Output of a DFT surrogate for real and hypothetical materials.

ML-r²SCAN with HSE06's shift gives amorphous Ge24Se54Te22 (remark: a learned potential made the glass; this method failed a lab check) a predicted Tauc gap of 1.3 eV.

ML-r²SCAN with HSE06's shift predicts that amorphous La₀.₇₈Hf₀.₂₂O₁.₄₂₄N₀.₁₂₄ (remark: a learned potential made the glass; this method failed a lab check) has a predicted Tauc gap of 3.8 eV.

ML-r²SCAN with HSE06's shift predicts that amorphous Si₀.₇₇Al₀.₁₇Sr₀.₀₆O₀.₅₇₁N₀.₈₅₆ (remark: a learned potential made the glass; this method failed a lab check) has a predicted Tauc gap of 5.0 eV.

ML-r²SCAN with HSE06's shift gives amorphous Ta30Ga27Zn24Co19 oxide (remark: a learned potential made the glass; this method failed a lab check) a predicted Tauc gap of 4.4 eV.

ML-r²SCAN with HSE06's shift gives amorphous 69.2HfO₂-22.7ZrO₂-8.1Al₂O₃ (mol%) (remark: a learned potential made the glass; this method failed a lab check) a predicted Tauc gap of 5.4 eV.

ML-r²SCAN with HSE06's shift gives amorphous Ga₂₂Ge₄₇Te₃₁ (remark: a learned potential made the glass; this method failed a lab check) a predicted Tauc gap of 0.6 eV.

ML-r²SCAN with HSE06's shift predicts that amorphous Fe93Sn7 oxynitride with 35% N (remark: a learned potential made the glass; this method failed a lab check) has a predicted Tauc gap of 2.9 eV.

ML-r²SCAN with HSE06's shift predicts that amorphous Al₀.₄₅Si₀.₄₂Y₀.₁₃O₁.₂₂₃N₀.₃₂₅ (remark: a learned potential made the glass; this method failed a lab check) has a predicted Tauc gap of 5.3 eV.

ML-r²SCAN with HSE06's shift predicts that amorphous 53TiO₂-47BaO (mol%) (remark: a learned potential made the glass; this method failed a lab check) has a predicted Tauc gap of 4.7 eV.

ML-r²SCAN with HSE06's shift predicts that amorphous 58Y₂O₃-31.9HfO₂-10.1Nb₂O₅ (mol%) (remark: a learned potential made the glass; this method failed a lab check) has a predicted Tauc gap of 4.6 eV.

ML-r²SCAN with HSE06's shift predicts that amorphous Ta64Y36 oxide (remark: a learned potential made the glass; this method failed a lab check) has a predicted Tauc gap of 4.9 eV.

ML-r²SCAN with HSE06's shift gives amorphous 83.5Ta₂O₅·16.5SrO (remark: a learned potential made the glass; this method failed a lab check) a predicted Tauc gap of 4.7 eV.

ML-r²SCAN with HSE06's shift gives amorphous Al₀.₇₃B₀.₁₄Si₀.₁₃O₀.₇₆₆N₀.₅₃₂ (remark: a learned potential made the glass; this method failed a lab check) a predicted Tauc gap of 4.9 eV.

ML-r²SCAN with HSE06's shift gives amorphous Al69Ba26Fe5 oxynitride with 90% N (remark: a learned potential made the glass; this method failed a lab check) a predicted Tauc gap of 3.1 eV.

ML-r²SCAN with HSE06's shift gives amorphous Si71B23Sc6 oxide (remark: a learned potential made the glass; this method failed a lab check) a predicted Tauc gap of 6.9 eV.

ML-r²SCAN with HSE06's shift predicts that amorphous 39.1Ta₂O₅-43.8TiO₂-14.1Al₂O₃-3.1Nb₂O₅ (mol%) (remark: a learned potential made the glass; this method failed a lab check) has a predicted Tauc gap of 4.4 eV.

ML-r²SCAN with HSE06's shift predicts that amorphous Ga₇₆As₉Se₁₅ (remark: a learned potential made the glass; this method failed a lab check) has a predicted Tauc gap of 0.9 eV.

ML-r²SCAN with HSE06's shift gives amorphous 60.1SiO₂-24.5B₂O₃-15.4Lu₂O₃ (mol%) (remark: a learned potential made the glass; this method failed a lab check) a predicted Tauc gap of 6.7 eV.

ML-r²SCAN with HSE06's shift gives amorphous In39Sn34Zn18Hf9 oxide (remark: a learned potential made the glass; this method failed a lab check) a predicted Tauc gap of 2.4 eV.

ML-r²SCAN with HSE06's shift predicts that amorphous Ta52Hf44Ba4 oxide (remark: a learned potential made the glass; this method failed a lab check) has a predicted Tauc gap of 4.8 eV.

ML-r²SCAN with HSE06's shift gives amorphous 31.6Ta₂O₅-39.5MgO-28.9CaO (mol%) (remark: a learned potential made the glass; this method failed a lab check) a predicted Tauc gap of 5.0 eV.

ML-r²SCAN with HSE06's shift gives amorphous 64HfO₂-36ZnO (mol%) (remark: a learned potential made the glass; this method failed a lab check) a predicted Tauc gap of 4.9 eV.

ML-r²SCAN with HSE06's shift predicts that amorphous 67Al₂O₃-25Ta₂O₅-8La₂O₃ (mol%) (remark: a learned potential made the glass; this method failed a lab check) has a predicted Tauc gap of 5.1 eV.

ML-r²SCAN with HSE06's shift predicts that amorphous Sb21In9Te37Se33 (remark: a learned potential made the glass; this method failed a lab check) has a predicted Tauc gap of 0.8 eV.

ML-r²SCAN with HSE06's shift predicts that amorphous Bi₁₁Sb₁₃Te₇Se₆₉ (remark: a learned potential made the glass; this method failed a lab check) has a predicted Tauc gap of 1.1 eV.

ML-r²SCAN with HSE06's shift gives amorphous Ge₁₆Si₉Se₇₅ (remark: a learned potential made the glass; this method failed a lab check) a predicted Tauc gap of 1.8 eV.

ML-r²SCAN with HSE06's shift predicts that amorphous Ta76Ge24 oxide (remark: a learned potential made the glass; this method failed a lab check) has a predicted Tauc gap of 4.8 eV.

ML-r²SCAN with HSE06's shift predicts that amorphous In₁₃Ca₃Te₇₇Se₇ (remark: a learned potential made the glass; this method failed a lab check) has a predicted Tauc gap of 0.7 eV.

ML-r²SCAN with HSE06's shift predicts that amorphous Si91Zr9 oxynitride with 6% N (remark: a learned potential made the glass; this method failed a lab check) has a predicted Tauc gap of 5.6 eV.

ML-r²SCAN with HSE06's shift predicts that amorphous W₁₆Ge₇₂Te₁₂ (remark: a learned potential made the glass; this method failed a lab check) has a predicted Tauc gap of 0.8 eV.

ML-r²SCAN with HSE06's shift gives amorphous 70.3ZnO-19.8TiO₂-9.9Nb₂O₅ (mol%) (remark: a learned potential made the glass; this method failed a lab check) a predicted Tauc gap of 3.9 eV.

ML-r²SCAN with HSE06's shift gives amorphous Al₀.₃₇Zr₀.₃₆Hf₀.₂₇O₁.₆₅₆N₀.₁₀₆ (remark: a learned potential made the glass; this method failed a lab check) a predicted Tauc gap of 4.6 eV.